Estimates for ideal, clean interfaces

LiB3O5(100) (Pna21) with a WB2(0001) (P63/mmc) overlayer by ML-predicted r2SCAN+rVV10 (remark: this method failed a lab check: work of separation) → interfacial work of separation 1.32 J/m^2
Ag2SO4(111) (Fddd) with a Li2PdO2(001) (Immm) overlayer by ML-predicted r2SCAN+rVV10 → interfacial work of separation 0.86 J/m^2
β-NaFeO2-structured LiGaO2(100)/Ga(010) interface by ML-predicted r2SCAN+rVV10 (remark: this method failed a lab check: a work of adhesion's change between two substrates) → interfacial work of separation 1.66 J/m^2
SrBr2(100) (P4/n) with a ZrGe(001) (Pnma) overlayer by ML-predicted r2SCAN+rVV10 (remark: this method failed a lab check: work of separation) → interfacial work of separation 0.65 J/m^2
In4Sn3O12(001) (P-1) with a KO(111) (Cmce) overlayer by ML-predicted r2SCAN+rVV10 → interfacial work of separation 0.96 J/m^2
Ba3Nb2O8(0001) (R-3m) with a Ta5B6(010) (Cmmm) overlayer by ML-predicted r2SCAN+rVV10 (remark: this method failed a lab check: work of separation) → interfacial work of separation 0.47 J/m^2
LiCoO2(10-14) (R-3m) with a HfIr3(100) (Pm-3m) overlayer by ML-predicted r2SCAN+rVV10 (remark: this method failed a lab check: work of separation) → interfacial work of separation 3.64 J/m^2
rock salt-structured VC(001)/CuZn(110) interface by ML-predicted r2SCAN+rVV10 (remark: this method has passed no lab check, and failed one on pairs that react) → interfacial work of separation 2.13 J/m^2
TlI(001) (Cmcm) with an Ag3PS4(100) (Pmn21) overlayer by ML-predicted r2SCAN+rVV10 → interfacial work of separation 0.49 J/m^2
Ge2ON2(110) (Cmc21) with a La(110) (Fm-3m) overlayer by ML-predicted r2SCAN+rVV10 (remark: this method failed a lab check: work of separation) → interfacial work of separation 3.67 J/m^2
Sb2Te(0001) (P-3m1) with a Mo(100) (Im-3m) overlayer by ML-predicted r2SCAN+rVV10 → interfacial work of separation 2.74 J/m^2
ZrMo2(110) (Fd-3m) with a V2B3(010) (Cmcm) overlayer by ML-predicted r2SCAN+rVV10 → interfacial work of separation 4.9 J/m^2